{"formula": "CdSn3GeTe2Se3", "sg": "P3m1", "xc": "ML-HSE06", "predicted band gap [eV]": 0.71}
{"formula": "PuF₄", "sg": "Fmmm", "xc": "ML-HSE06", "predicted band gap [eV]": 3.89}
{"formula": "ScGa₄TeO₁₀", "sg": "P1", "xc": "ML-HSE06", "predicted band gap [eV]": 1.30}
{"formula": "Sr₃Mg₃N₄", "sg": "Amm2", "xc": "an ML model of an optimally tuned hybrid with spin-orbit coupling", "predicted band gap [eV]": 2.39}
{"formula": "Fe₂WO₃", "sg": "Pm", "xc": "ML-HSE06", "predicted band gap [eV]": 0.00}
{"formula": "Ni(O₂)F", "sg": "C222₁", "xc": "ML-HSE06", "predicted band gap [eV]": 0.27}
{"formula": "K₂Mg₃Ta₂Zn₃Se₁₂", "sg": "P-4m2", "xc": "ML-G0W0 with spin-orbit coupling", "predicted band gap [eV]": 3.03}
{"formula": "ScGa2Br5", "sg": "C2/c", "xc": "ML-HSE06", "predicted band gap [eV]": 2.85}
{"formula": "Sb₂AsSe", "sg": "I4₁/amd", "xc": "ML-HSE06", "predicted band gap [eV]": 0.00}
{"formula": "Rb₂KTlI₄", "sg": "P2/m", "xc": "ML-HSE06", "predicted band gap [eV]": 4.23}
{"formula": "LiZnAuN6", "sg": "Cmce", "xc": "ML-DD-r2SCANH with spin-orbit coupling", "predicted band gap [eV]": 3.01}
{"formula": "ZnWO₄", "sg": "C2/c", "xc": "ML-HSE06", "predicted band gap [eV]": 4.69}
{"formula": "La₅TeS₄", "sg": "I4/mmm", "xc": "ML-HSE06", "predicted band gap [eV]": 0.00}
{"formula": "CaAl₂Cu₂Hg₃Sb₈", "sg": "P-3m1", "xc": "ML-HSE06", "predicted band gap [eV]": 0.00}
{"formula": "TiPo₂Pd₃O₁₂", "sg": "P-1", "xc": "ML-HSE06", "predicted band gap [eV]": 1.82}
{"formula": "RbZnSbCl₆", "sg": "P312", "xc": "ML-HSE06", "predicted band gap [eV]": 4.28}